Every entry in this file is a machine-learned estimate of what the listed functional would return, not a calculated or measured result. Some random noise has been added.

In ML-estimated r2SCAN, the interfacial segregation energy associated with substitutional Te sitting between the Hf2Ga3 (relaxed from COD 1522706) film and the Si(110) surface (remark: an idealized interface) is about -2.79 eV.
With exchange and correlation described by ML-estimated r2SCAN, the segregation energy (energy change on moving the dopant from inside the semiconductor to its most stable interface site) for the Sb-on-Ge substitution located at the Ge(111)/Zr5Ge3 boundary (remark: an idealized interface) is -1.0 eV.
Within ML-estimated r2SCAN, the interface segregation energy for Ti at an interstitial site in the interfacial region of YGa6/Si(001) (remark: an idealized interface) comes to -1.21 eV.
For Al on SiGe(001) with N substituting for Si at the interface (remark: an idealized interface), the segregation energy (best interface site versus semiconductor bulk, negative values favour pile-up) expected from ML-estimated r2SCAN is -0.6 eV.
For the interface segregation energy (lowest-energy interface site minus semiconductor bulk site) for B occupying one Si site at the interface between Sr and Si(110) (remark: an idealized interface), the ML-estimated r2SCAN value is -0.40 eV.
Question: For the S-on-Si substitution in the interfacial region of LaZn4/Si(001) (remark: an idealized interface), what is the dopant segregation energy (positive if the dopant prefers the semiconductor interior to every interface site) in ML-estimated r2SCAN? Answer: about -3.59 eV.
For Bi occupying one Si site at an interface site in the amorphous Ta0.6Si0.4O2.3/Si(001) stack (remark: an idealized interface; a learned potential made the glass), ML-estimated r2SCAN gives the segregation energy as 0.0 eV.
Here the bulk-to-interface transfer energy (dopant energy at the best interface site minus that in the semiconductor) for the Fe interstitial at the TiSi2/Ge(111) interface (remark: an idealized interface) is given by ML-estimated r2SCAN as -2.4 eV.
For an interface between amorphous Sc0.8Y0.2O1.5 and Si(001) containing Zn on a host lattice site (remark: an idealized interface; a learned potential made the glass), the interfacial dopant segregation energy expected from ML-estimated r2SCAN is about -0.1 eV.
This section concerns interstitial H in the interfacial region of Ca5Ge3/Ge(001) (remark: an idealized interface), whose dopant segregation energy (positive if the dopant prefers the semiconductor interior to every interface site) in ML-estimated r2SCAN is -1.3 eV.
In the ML-estimated r2SCAN description of the Mo/Si(110) heterointerface hosting Al at an interstitial site (remark: an idealized interface), the energy of segregation (dopant at the optimal interface site minus dopant in the semiconductor) is -2.6 eV.
For the Al_i defect at the ScRu (relaxed from COD 1523180)/Ge(001) interface (remark: an idealized interface), ML-estimated r2SCAN gives the interfacial segregation energy as -3.11 eV.
Modelling an extra Ti atom between lattice sites at the interface between Zr3Au and Si(110) (remark: an idealized interface) with ML-estimated r2SCAN, one finds that the segregation energy is -2.0 eV.
According to ML-estimated r2SCAN, the interface segregation energy (referenced to the dopant inside the semiconductor, negative if the best interface site attracts it) for Pd at an interstitial site at an interface site in the TiSi2/Ge(110) stack (remark: an idealized interface) equals about -1.9 eV.
System: one N atom in place of a host Si atom at the Zn (hcp)/Si(111) interface (remark: an idealized interface); functional: ML-estimated r2SCAN; best-site segregation energy: -1.7 eV.
With the ML-estimated r2SCAN functional, the bulk-to-interface transfer energy (dopant energy at the best interface site minus that in the semiconductor) for an extra Ag atom between lattice sites at the plane of contact between Mo2C and Si(110) (remark: an idealized interface) works out to about -2.3 eV.
Our ML-estimated r2SCAN estimate of the dopant segregation energy (best interface site relative to the semiconductor interior, negative if the interface is preferred) for the Ca/SiGe(110) heterointerface hosting an interstitial vanadium atom (remark: an idealized interface) is -0.77 eV.
